ML estimates for materials that may not exist (not simulated directly).

Formula; Space group; Case; Theory; Remark; Result
Mo2ScLiO8; No. 164; -; ML-DFT-r2SCAN; -; static dielectric constant 10.4
CoAl2O4(110) (Fd-3m) on a BaGeF6(11-20) (R-3m) substrate; -; -; ML-r²SCAN+rVV10; this method failed a lab check; work of separation 0.94 J/m²
Ba3PaTa5Bi2SO20; P321; (01-11) surface, from the bulk band edges; ML-DFT-HSE06; -; ionization potential 6.63 eV
CoMgSi; No. 129; -; ML-DFT-r2SCAN; -; shear modulus 67 GPa
GaAs–Zn0.6875Cd0.3125Se0.8125Te0.1875 heterointerface on a (001) In0.75Al0.25As substrate; -; -; ML-HSE06 + spin-orbit coupling; this method failed a lab check; hole barrier from the first layer into the second 0.74 eV
Co2TaAl; P4/mmm; (103) surface; ML-RPBE; -; adsorption energy of COOH by RPBE -1.60 eV
Ti4V8B12PtC; Cmmm; -; ML-DFT-r2SCAN; -; plasma frequency 2.80 eV
V2SiO4; No. 70; -; ML-DFT-r2SCAN; -; bulk modulus 152 GPa
In0.25Ga0.75As0.3125Sb0.6875–InGaAs (In fraction 0.75) heterointerface on a (110) InP substrate; -; -; ML-HSE06 + spin-orbit coupling; this method failed a lab check; electron barrier from the first layer into the second -0.58 eV
Li2BaTe2; No. 62; neutral barium vacancy (V_{Ba}), in the barium-rich limit; ML-r²SCAN+rVV10; -; formation energy 5.90 eV
amorphous As58Mg42 oxide; -; -; ML-DFT-HSE06; a learned potential made the glass; estimated gap with tail states 4.55 eV
amorphous Si-Sc-O-N (cation ratio Si:Sc = 95:5, N/(N+O) = 0.28); -; -; an ML model of a learned potential; -; density 2.56 g/cm³